Within ML-r2SCAN with HSE06 band edges, Al(P) in RbNdP4O12 [No. 14] (Δμ at the growth limit of lowest defect ΔHf) (remark: further charges may be stable) is found to have a formation energy (EF = Eg/2) of 0.81 eV.

Within ML-DFT-r2SCAN, LaAsO3 [R3m] is found to have a static dielectric constant of 8.9.

AgCu2SiSe4 [I-42m] was studied in ML-DFT-r2SCAN, where its predicted bandgap equals 0.00 eV.

Within ML-r2SCAN+U, SmMoO4F [No. 145] (T = 300 K) is found to have an isotopically pure lattice thermal conductivity of 1.57 W/m·K.